Estimates for ideal, clean interfaces

At the ML-r2SCAN+rVV10 level, P42/ncm AuI(001) on Fm-3m NaH(100) shows a W_sep of 0.18 J m-2.

According to ML-r2SCAN+rVV10, the WSi₂ (110)–Ag (001) interface (remark: this method has passed no lab check, and failed one on pairs that react) has a W_sep of 2.28 J m-2.

At the ML-r2SCAN+rVV10 level, rhombohedral CdCl₂ (0001) with an orthorhombic Ni₂Si (100) overlayer (remark: this method failed a lab check: work of separation) shows a W_sep of 0.86 J m-2.

At the ML-r2SCAN+rVV10 level, Pm-3m HfRu(110) on Pm-3m ErMg(100) shows a W_sep of 2.99 J m-2.

According to ML-r2SCAN+rVV10, Cmcm InPO4(011) on Pbcn Rh2O3(100) has a W_sep of 1.45 J m-2.

According to ML-r2SCAN+rVV10, the Ti-terminated Ti₃AlC₂ (0001)–Ce (001) interface (remark: this method has passed no lab check, and failed one on pairs that react) has a W_sep of 2.82 J m-2.

According to ML-r2SCAN+rVV10, Pm-3m ScAl3(110) on Cmcm ScGe2(021) has a W_sep of 2.46 J m-2.

According to ML-r2SCAN+rVV10, cubic La (100) with an orthorhombic ScSi (010) overlayer has a W_sep of 1.93 J m-2.

At the ML-r2SCAN+rVV10 level, P63/mmc Cr2AlC(0001) on Fm-3m CaF2(110) (remark: this method failed a lab check: work of separation) shows a W_sep of 0.64 J m-2.

At the ML-r2SCAN+rVV10 level, post-perovskite CaPtO₃ (001) with a cubic NaF (100) overlayer shows a W_sep of 0.58 J m-2.

At the ML-r2SCAN+rVV10 level, cubic Mg₂Sn (110) with a tetragonal Ni₃P (101) overlayer (remark: this method failed a lab check: work of separation) shows a W_sep of 2.15 J m-2.

According to ML-r2SCAN+rVV10, monoclinic HfZrO₄ (001) [ferroelectric hafnia (100)] with a cubic Lu₂Ti₂O₇ (100) overlayer has a W_sep of 2.14 J m-2.

At the ML-r2SCAN+rVV10 level, CoAl(110) on B2O3(01−11) (trigonal boria structure) (remark: this method failed a lab check: a work of adhesion's change between two substrates) shows a W_sep of 0.42 J m-2.

At the ML-r2SCAN+rVV10 level, R-3m MoB2(10-11) on R-3m Bi2Se3(0001) (remark: this method failed a lab check: work of separation) shows a W_sep of 1.75 J m-2.

According to ML-r2SCAN+rVV10, rhombohedral LiPb (112̄0) with an orthorhombic PdGe (111) overlayer has a W_sep of 1.61 J m-2.

According to ML-r2SCAN+rVV10, P6/mmm LaZn5(11-21) on I41/amd Zr9S2(001) has a W_sep of 2.8 J m-2.

According to ML-r2SCAN+rVV10, tetragonal Sn (101) with an orthorhombic SrSn (010) overlayer has a W_sep of 0.96 J m-2.

According to ML-r2SCAN+rVV10, cubic AgCl (110) with an orthorhombic Nb₃B₄ (001) overlayer (remark: this method failed a lab check: work of separation) has a W_sep of 1.99 J m-2.

According to ML-r2SCAN+rVV10, hexagonal Ti₃Se₄ (112̄0) with an AlB2-type ThNi₂ (0001) overlayer has a W_sep of 2.01 J m-2.

According to ML-r2SCAN+rVV10, tetragonal Zr₃Si (100) with a hexagonal AuSn (101̄0) overlayer has a W_sep of 2.87 J m-2.

According to ML-r2SCAN+rVV10, tetragonal FePd (001) with an orthorhombic Ru₅Si₃ (010) overlayer has a W_sep of 4.84 J m-2.

According to ML-r2SCAN+rVV10, bcc Cr (110) with a TiAl3-type NbGa₃ (101) overlayer has a W_sep of 3.56 J m-2.

According to ML-r2SCAN+rVV10, cubic PmPo (100) with a CsCl-type TiRe (110) overlayer has a W_sep of 2.54 J m-2.

According to ML-r2SCAN+rVV10, cubic LaTe (100) with a cubic RhSi (110) overlayer has a W_sep of 1.85 J m-2.

According to ML-r2SCAN+rVV10, SnSe (100) [Pnma] with a hexagonal Ru (101̄0) overlayer (remark: this method failed a lab check: work of separation) has a W_sep of 2.24 J m-2.

According to ML-r2SCAN+rVV10, rhombohedral HgIn (112̄0) with a cubic YbHg (110) overlayer has a W_sep of 1.78 J m-2.

At the ML-r2SCAN+rVV10 level, tetragonal Sr₂TiO₄ (001) with a B2 YbIn (110) overlayer (remark: this method failed a lab check: work of separation) shows a W_sep of 0.84 J m-2.

At the ML-r2SCAN+rVV10 level, matlockite-type BaHCl (001) with a hexagonal AcCl₃ (101̄0) overlayer shows a W_sep of 0.27 J m-2.

According to ML-r2SCAN+rVV10, orthorhombic BaZnF₄ (010) with a bixbyite Ho₂O₃ (110) overlayer has a W_sep of 1 J m-2.

At the ML-r2SCAN+rVV10 level, I4/mmm Y2BiO2(001) on P-4m2 Si3Ge(110) [diamond structure (100)] (remark: this method failed a lab check: work of separation) shows a W_sep of 2.49 J m-2.

At the ML-r2SCAN+rVV10 level, hexagonal MoS₂ (0001) with a hexagonal V₂AlC (101̄0) overlayer (remark: this method failed a lab check: work of separation) shows a W_sep of 0.76 J m-2.

At the ML-r2SCAN+rVV10 level, Fm-3m Ir(110) on Pnma Bi2S3(100) (remark: this method failed a lab check: work of separation) shows a W_sep of 2.42 J m-2.